Q: What does ML-r2SCAN+rVV10 give for monoclinic C2H5N3O2 (P21)?
A: The estimated E_gap is 4.2 eV.

Q: What does ML-r2SCAN give for tetragonal La2ScInPd4 (I4/mmm)?
A: The estimated E_gap is 0.0 eV.

Q: What does ML-r2SCAN+U+rVV10 give for rhombohedral Ba2YU2Fe2O11 (R3m)?
A: The estimated E_gap is 1.1 eV.

Q: What does ML-r2SCAN+rVV10 give for monoclinic C5H8N4O (P21/c)?
A: The estimated E_gap is 4.0 eV.

Task: estimate the ML-r2SCAN+U result for rhombohedral Sr3La2CoNi4O15 (R-3m).
Answer: estimated E_gap 0.0 eV

Q: What does ML-r2SCAN give for tetragonal Al3Pd12Cu (P4/mmm)?
A: The estimated E_gap is 0.0 eV.

Task: estimate the ML-r2SCAN+U result for monoclinic Mn2SnF6 (C2/m).
Answer: estimated E_gap 3.4 eV

Task: estimate the ML-r2SCAN result for cubic Y4Pd12Zn (Im-3m).
Answer: estimated E_gap 0.0 eV